Estimated by a model fitted to DFT

According to ML-HSE06, Cl in an interstitial position complexed with Cl in an interstitial position in 4H-SiC (remark: shallow levels aren't counted) has a (0/2-) CTL above the VBM of 2.94 eV.
According to ML-estimated HSE06, a Se substitutional on O complexed with an Y substitutional on Hf in polar orthorhombic HfO2 in Pca21, #29 (remark: shallow levels aren't counted) has a (1+/1-) CTL above the VBM of 2.01 eV.
At the ML-predicted HSE06 level, a Ga substitutional on Zn complexed with antisite Zn on the O sublattice in wurtzite ZnO (remark: shallow levels aren't counted) shows a (3+/2+) CTL above the VBM of 1.19 eV.
According to ML-predicted HSE06, a Ba substitutional on Ga complexed with a Se substitutional on N in wurtzite GaN in P63mc, #186 (remark: shallow levels aren't counted) has a (2+/1+) CTL above the VBM of 0.34 eV.